compound; symmetry; theory; modulus of elasticity in shear [GPa]
Ho3MnO6; Cmmm; ML-r2SCAN+U; 73
Lu6O42Rb8SnSr6W7; P-1; ML-r²SCAN; 72
Ir3S; P4/mmm; ML-r²SCAN; 120
Rh3ScTi5Zn3; I4mm; ML-r²SCAN; 63
CuMg5O6; C2/m; ML-r2SCAN+U; 114
Cu7Ti2; I4/mmm; ML-LDA; 59
Sb23Zn6; R3m; ML-r²SCAN; 21.3
As7Co12Zr2; P-6; ML-r²SCAN; 84
BCa3GeN2Pm3; R-3m; ML-r2SCAN+rVV10; 50
AlRh4Si3; R3; ML-r²SCAN; 81
gallium(I) tetrachloroaluminate; Pnna; ML-r²SCAN; 5.1
Ga3Ge3INa4O12 sodalite; -; ML-r²SCAN; 19.9
As2SnTi6; P-62m; ML-r²SCAN; 62
BaH6Ni; R-3m; ML-r²SCAN; 20.5
KGeH; P21/m; ML-r²SCAN; 11.3
AgB2Cd2S6Tl; P-1; ML-r²SCAN; 10.7